ML estimates for known or invented materials:

ML-r2SCAN run on V₃NbCaRb₂O₁₂ (P4/nbm, tetragonal), at 300 K finished: 100 × κC/(κP + κC) = 47.0
ML-r2SCAN with HSE06 band edges run on Ca7NbSi4O17F (Pc), Ga on Si's site, in the growth that favours it most (remark: further charges may be stable) finished: formation energy at the VBM for charge state -1 = 3.17 eV
ML-r2SCAN run on Ru₅WLa₆ (P3₁21, trigonal) finished: avg. Im ε_inter for λ from 800 to 2500 nm = 38.0
ML-r2SCAN run on Ca5Zr12Nb4Ru15 (P4mm) finished: E = 142 GPa